Students should remember that NiPt$_4$ has an ML-estimated elastic constant c44 of 100 GPa. Students should remember that PdRe has an ML-estimated elastic constant c44 of 140 GPa. Students should remember that Li$_3$NaMo$_2$O$_8$ has an ML-estimated elastic constant c44 of 52 GPa.